Machine-learning estimates, not calculations

Compound & Theory & Remark & Work of separation W$_{sep}$ [J/m^2] \\
\hline
P4/mmm CoPt(101) on Pmn21 Te2SO7(110) & ML-estimated r²SCAN+rVV10 & this method failed a lab check: work of separation & 1 \\
I4/mmm HfH2(112) on R-3 MgPdF6(01-12) & ML-estimated r²SCAN+rVV10 & this method failed a lab check: work of separation & 5.2 \\
Fm-3m K2PtCl6(110) on I-42d AgInSe2(101) & ML-estimated r²SCAN+rVV10 & - & 0.2 \\
Au(111) [Fm-3m]/Sm$_2$O$_2$S(0001) [P-3m1] stack & ML-estimated r²SCAN+rVV10 & this method failed a lab check: work of separation & 0.8 \\
Ga$_3$PO$_7$(11-20) [R3m]/BaO$_2$(110) [I4/mmm] stack & ML-estimated r²SCAN+rVV10 & - & 1.4 \\
TaS$_3$(10-2) [P2$_1$/m]/Ni(100) [Fm-3m] stack & ML-estimated r²SCAN+rVV10 & - & 2.1 \\
Fe$_2$B(001) [I4/mcm]/V$_3$Sb(100) [Pm-3n] stack & ML-estimated r²SCAN+rVV10 & - & 5 \\
Pt$_2$Ge$_3$(100) [Pnma]/YF$_3$(010) [Pnma] stack & ML-estimated r²SCAN+rVV10 & this method failed a lab check: work of separation & 0.4 \\
CuAu(101)–Ta$_3$N$_5$(011) interface & ML-estimated r²SCAN+rVV10 & this method failed its lab check & 1.3 \\
NdPt$_2$(110) [Fd-3m]/Co$_2$FeSi(110) [Fm-3m] stack & ML-estimated r²SCAN+rVV10 & - & 3.3 \\
LaPb$_3$(110) [Pm-3m]/Te(10-10) [P3$_1$21] stack & ML-estimated r²SCAN+rVV10 & this method failed a lab check: work of separation & 1.3 \\
Fm-3m ScS(100) on P-3m1 La2O3(01-11) & ML-estimated r²SCAN+rVV10 & this method failed a lab check: work of separation & 1.1 \\
Pt$_2$Ge(11-21) [P-62m]/HfO$_2$(210) [Pca2$_1$] stack & ML-estimated r²SCAN+rVV10 & this method failed a lab check: work of separation & 1.3 \\
LaGa$_2$(0001) [P6/mmm]/InTaO$_4$(110) [P2/c] stack & ML-estimated r²SCAN+rVV10 & this method failed a lab check: work of separation & 3.2 \\
LiGa(110) [Fd-3m]/Ni$_2$Ge(001) [Pnma] stack & ML-estimated r²SCAN+rVV10 & - & 2.8 \\
Pt(001)–Nb-terminated NbB$_2$(0001) interface & ML-estimated r²SCAN+rVV10 & this method has passed no lab check, and failed one on pairs that react & 6.9 \\